Calculated results with some random noise added

- HfO2 (Pca21), C on O's site next to N on O's site: approximate HSE06 Eb (positive means attraction) for neutral defects 3.59 eV
- beta-gallium(III) oxide, pair made of a Zn atom occupying a Ga lattice site and a Ga vacancy defect: approximate HSE06 (remark: Zn_Ga–v_Ga can rearrange into a lower defect; v_Ga can rearrange into a lower defect) Eb (positive means attraction) for neutral defects 0.84 eV
- HfZrO4 (Pc), Al on Hf's site next to F on O's site, an ordered alloy: approximate HSE06 Eb (positive means attraction) for Al_Hf^- + F_O^- → (Al_Hf-F_O)^2- 0.45 eV
- α-Al2O3 (R-3c), La on Al's site next to Zn on Al's site: approximate HSE06 Eb (positive means attraction) for La_Al^+ + Zn_Al^0 → (La_Al-Zn_Al)^+ 0.68 eV